Estimates, from a fitted model

For each compound: ML-estimated melting point [kelvin]; ML-estimated formation enthalpy [eV/atom]
PbOsO4: 1162 -1.15
Tm2FeMoC8Al6: 2067 -0.39
GaAs0.83Bi0.17: 1132 -0.33
Sn4Se9: 887 -0.40
C2Se (I4/mmm, No. 139): 633 0.53
YbTe13 (Fm-3c, No. 226): 754 -0.20
RuSi2: 1839 -0.50
K3LaBr6: 895 -2.14
CaSb2Rh3: 1646 -0.67
EuSn2 (P6_3/mmc, No. 194): 1204 -0.66
La4Si9Ge5: 1365 -0.48
Zr2Ir7: 2741 -0.73
P2S3: 576 -0.25
SeF4: 250 -1.68
AsMg: 1315 -0.59
Cd3Te2Br2: 915 -0.72